Estimated by a model fitted to DFT

estimated HSE06 hybrid DFT run on monoclinic hafnium dioxide, vacancy-assisted diffusion of substitutional arsenic on oxygen sites, singly negative finished: migration barrier = 3.37 eV
estimated r2SCAN meta-GGA run on diamond-cubic silicon, Auᵢ diffusion, net charge 0 finished: migration barrier = 0.31 eV
ML-predicted r2SCAN meta-GGA run on θ-aluminium oxide, Ruᵢ diffusion, doubly positive finished: migration barrier = 1.4 eV
ML-predicted HSE06 hybrid DFT run on zinc-blende cadmium telluride, vacancy-assisted diffusion of substitutional tungsten on cadmium sites, singly negative finished: migration barrier = 1.8 eV